Task: estimate the ML-r²SCAN result for Ti alloyed with Co (T = 850 K).
Answer: grain-boundary segregation free energy ΔG_seg -0.66 eV

Task: estimate the ML-r²SCAN result for the (100) surface of Y5PtIn2 (Pbam).
Answer: γ_surf 1.09 J/m^2

Task: estimate the ML-r²SCAN result for a-Nb0.43Ge0.3Si0.27O2.21 (remark: a learned potential made the glass).
Answer: zero-frequency dielectric constant 9.2

Task: estimate the ML-HSE06 result for amorphous Ga15Sb13Te72 (remark: a learned potential made the glass).
Answer: predicted Eg excluding tail states 1.25 eV